Estimated by a model fitted to DFT

Formula, Space group, System, Functional, Remark, Result
ZrO2, P21/c, "C(i) [0], monoclinic", estimated r2SCAN, -, hopping barrier for long-range diffusion 1.94 eV
3C-SiC, F-43m, Zn_C-H_i pair, ML-HSE06, shallow levels aren't counted, ε(+1/0) − E_V 0.54 eV
In2O3, -, "interstitial W atom [+2], bixbyite", ML-predicted r2SCAN, -, migration energy 1.83 eV
wurtzite GaN, -, C-on-Ga substitution in the first coordination shell of the Mn_i defect, ML-predicted HSE06, shallow levels aren't counted, ε(+4/+3) above the valence band maximum 0.31 eV